{"formula": "CuSnTe", "sg": "Pnma", "xc": "ML-r²SCAN+rVV10", "perceptual lightness L*": 77.3}
{"formula": "Sc12Sb2Te3AsSe6", "sg": "C2/m", "xc": "ML-DFT-r2SCAN", "perceptual lightness L*": 59.4}
{"formula": "NbCuGaAl", "sg": "Pm", "xc": "ML-DFT-r2SCAN", "perceptual lightness L*": 73.4}
{"formula": "Hf7AlGe3Ir16Rh", "sg": "P-4m2", "xc": "ML-DFT-r2SCAN", "perceptual lightness L*": 76.9}
{"formula": "Ca5Ta4Au", "sg": "P4/mmm", "xc": "ML-DFT-r2SCAN", "perceptual lightness L*": 79.3}
{"formula": "Sc2Rh4Ir2C", "sg": "I4/mmm", "xc": "ML-DFT-r2SCAN", "perceptual lightness L*": 78.2}
{"formula": "Y2RuPt3Al4", "sg": "P-4m2", "xc": "ML-DFT-r2SCAN", "perceptual lightness L*": 79.3}
{"formula": "La3Rh2", "sg": "R-3", "xc": "ML-DFT-r2SCAN", "perceptual lightness L*": 78.8}